Estimates, from a fitted model

# ML-estimated band gap [eV]; ML-estimated heat conductivity [W/(m K)]; ML-estimated Debye temperature [K]
InAgSnS4: 1.57 1.11 228
Rb2V0.9Cr0.1TlS4 (space group Fddd): 1.72 0.62 160
InSb2Se2.8S1.2Cl: 1.54 0.66 183
Y0.2Al0.8N: 4.48 5.2 695
La2Sn2S2O5: 2.66 3.31 369
B0.7Al0.3P: 2.05 63 760
Ge0.2Sn0.8S2: 2.69 2.04 205
ErFeS3: 0.79 1.71 298
BaSbSe3: 1.38 0.57 177
Cs2H3O4CF: 6.19 0.63 201
Zn0.99Y0.01O: 3.28 27.9 424
B0.94O0.06: 2.03 46.9 1306
Pb0.33Ag0.67Se: 0.50 0.50 141
Sr0.96Hg0.04Te: 3.37 2.92 199
LaBiTeSO: 0.38 1.16 195
Ag2H5C6SeBrO5: 3.07 1.14 215